Wherever a method is named below, the value is a machine-learned estimate of what it would give, not a calculation or measurement. Some random noise has been added.

At the ML-estimated HSE06 level, the binding energy (drop in energy from two distant neutral defects to one neutral pair) for the Cu interstitial in the first coordination shell of a single C atom replacing Ti in anatase TiO2 is 1.07 eV.
ML-estimated HSE06 | an interstitial Ni atom and a single F atom replacing Si side by side in SiGe (F-43m) (remark: all defects neutral) | defect-defect binding energy | 2.2 eV
When an extra Ti atom between lattice sites located at the Ge(110)/Ni3Si boundary (remark: an idealized interface) is treated with ML-estimated r2SCAN, the dopant segregation energy (best interface site relative to the semiconductor interior, negative if the interface is preferred) is about -2.8 eV.
Next is the first-neighbour pair formed by a single Pd atom replacing Sc and the P-on-Sc substitution in Sc2O3 (Ia-3) (remark: all defects neutral), where ML-estimated HSE06 puts the defect-pair binding energy at about 1.6 eV.
Property: film-substrate work of separation (including relaxation, with the impurity remaining on the surface where it is more stable); system: the interface between Rh(111) and PtCoO2(11-20) (delafossite structure) containing N at a dose of 4.3e14 cm^-2 (remark: this method has passed no lab check, and failed one on pairs that react); ML-estimated r2SCAN+rVV10 value: 2.2 J/m2.
The short answer is that the ML-estimated HSE06 total binding energy (energy released on assembling the neutral cluster from isolated neutral defects) for a dopant-vacancy complex of composition S2SeV in silicon is 8.0 eV.
In the ML-estimated r2SCAN+rVV10 description of C-ended W2C(110) (ζ-Fe2N structure) coated with Sb(0001), with a sheet density of 1.3e15 H atoms per cm² at the boundary (remark: this method has passed no lab check, and failed one on pairs that react), the film-substrate work of separation (including relaxation, with the impurity remaining on the surface where it is more stable) is about 0.6 J/m2.
If ML-estimated HSE06 is used for SiGe, ordered as zinc blende (the real alloy is random) with one Fe atom in place of a host Si atom sitting right next to Ni on the Si sublattice, the resulting pair binding energy (energy of the isolated neutral defects minus that of the neutral pair) is 0.6 eV.
The ML-estimated r2SCAN functional places the bulk-to-interface segregation energy for one Al atom in an interstitial position where VGe2 meets Ge(110) (remark: an idealized interface) at -2.99 eV.
For a single H atom replacing O adjacent to Se substituting for O in SnO2, ML-estimated HSE06 gives the pair stabilization energy (energy saved by combining two neutral defects into a neutral complex) as 0.5 eV.
With exchange and correlation described by ML-estimated r2SCAN, the work of separation (relaxed, with the impurity staying on whichever surface gives the lower energy) for Ni(001)/HfO2(001) (baddeleyite structure) with an amount of P equivalent to 0.67 ML between film and substrate (remark: not checked against measurements) is 0.4 J/m2.
In ML-estimated HSE06, the binding energy (energy released when two neutral defects form a neutral pair) associated with a pair of adjacent defects in SiGe, ordered as zinc blende (the real alloy is random) comprising the P_Ge substitutional defect and interstitial Co is about 0.94 eV.
In the ML-estimated r2SCAN description of the In(101)/baddeleyite-type ZrO2(001) interface with a sheet density of 1.4e15 Cl atoms per cm² (remark: not checked against measurements), the work of adhesion (energy per area to part the interface into relaxed surfaces, leaving the impurity where the energy is lower) is 0.0 J/m2.
Applied to C54-type TiSi2(111) coated with Sb(0001), with Si at a dose of 7.1e14 cm^-2 at the boundary (remark: not checked against measurements), ML-estimated r2SCAN gives the interfacial work of separation as 0.2 J/m².
Modelling one vanadium atom in an interstitial position at the interface between Pt and Ge(111) (remark: an idealized interface) with ML-estimated r2SCAN, one finds that the segregation energy (negative when the best interface site is more stable than a site inside the semiconductor) is -2.8 eV.
For an interface between amorphous Ga2O3 and Si(001) containing substitutional Se (remark: an idealized interface; a learned potential made the glass), the ML-estimated r2SCAN interface segregation energy is about -1.43 eV.
ML-estimated r2SCAN relaxed adhesion energy (work per area to split the interface, minimized over which surface keeps the impurity) for Pd(111) bonded to Y2SiO5(001) (X2 oxyorthosilicate structure) with an amount of S equivalent to 0.80 ML in between (remark: not checked against measurements): 0.45 J/m2.
